Estimated by a model fitted to DFT

{"formula": "film of bcc W(110) on orthorhombic PtSi(101)", "xc": "estimated r2SCAN+rVV10", "work of separation [J/m²]": 4.1}
{"formula": "film of B2 HoRh(100) on fluorite-type PrH2(111)", "xc": "estimated r2SCAN+rVV10", "work of separation [J/m²]": 2.8}
{"formula": "film of B2 ErMg(110) on hexagonal WS2(0001)", "xc": "estimated r2SCAN+rVV10", "remark": "this method failed a lab check: work of separation", "work of separation [J/m²]": 1.3}
{"formula": "film of orthorhombic Cr3C2(001) on tetragonal FeNi(100)", "xc": "estimated r2SCAN+rVV10", "work of separation [J/m²]": 4.9}
{"formula": "CuPd(110) on top of RuSi(110)", "xc": "estimated r2SCAN+rVV10", "remark": "this method has passed no lab check, and failed one on pairs that react", "work of separation [J/m²]": 3.7}
{"formula": "Pm-3m MgAg(100) on Fdd2 Sr3As4(110)", "xc": "estimated r2SCAN+rVV10", "remark": "this method failed a lab check: work of separation", "work of separation [J/m²]": 1.1}
{"formula": "I41/amd Sn(101) on F-43m ZnSe(110)", "xc": "estimated r2SCAN+rVV10", "remark": "this method failed a lab check: work of separation", "work of separation [J/m²]": 0.5}
{"formula": "film of cubic LaMg2(111) on monoclinic Co2Al9(101)", "xc": "estimated r2SCAN+rVV10", "work of separation [J/m²]": 2.8}